Machine-learning estimates for real and hypothetical materials

CdH12O6S12 (P6_3/mmc); ML-r²SCAN+rVV10; c-axis electron effective mass 3.1 m0
Co6Ir2Sc3Y (R-3m); ML-r2SCAN; spin-orbit-corrected cohesive energy E_coh 5.14 eV atom⁻¹